Machine-learning estimates, not calculations

P-43m Cu3TaSe4(110) on Fd-3m CoAl2O4(110)
functional: ML-r2SCAN+rVV10
work of separation: 1.21 J/m^2

P-6m2 ZrTe(10-10) on Fm-3m TbN(100)
functional: ML-r2SCAN+rVV10
remark: this method failed a lab check: work of separation
work of separation: 0.56 J/m^2

rhombohedral Y2C(0001) on a stannite-type Cu2CdSnTe4(001) substrate
functional: ML-r2SCAN+rVV10
remark: this method failed a lab check: work of separation
work of separation: 2.11 J/m^2

P63/mmc AgCoO2(10-10) on F-43m AlSb(110)
functional: ML-r2SCAN+rVV10
work of separation: 1.45 J/m^2

hexagonal PdTe(10-10) on a hexagonal BaAg5(0001) substrate
functional: ML-r2SCAN+rVV10
work of separation: 1.38 J/m^2

Zr(0001) on rock salt-type TiC(001)
functional: ML-r2SCAN+rVV10
remark: this method has passed no lab check, and failed one on pairs that react
work of separation: 3.63 J/m^2

Pm-3m Ti3InN(100) on Fd-3m Ti2C(110)
functional: ML-r2SCAN+rVV10
work of separation: 3.85 J/m^2

γ-Ni(110) on a D0a Cu3Al(100) substrate
functional: ML-r2SCAN+rVV10
work of separation: 3.67 J/m^2